Estimates from a network trained on simulations for known or invented materials:

ML-r²SCAN predicts that Fe3Mn13 in Amm2 has an average sound velocity of 3.3 km s⁻¹. ML-r²SCAN predicts that Mn2AuTe6 in Pnnm has a density of states at the Fermi level of 0.32 per eV per atom. ML-r²SCAN+rVV10 with HSE06 band edges predicts that sodium sulfide (110) (Fm-3m) on calcium fluoride (110) (Fm-3m) has a CBO (film − the substrate) of -1.7 eV. ML-r²SCAN+U predicts that Ti3Ta2V4WO20 in Cm has a F_vib(298 K) of 49 meV atom⁻¹.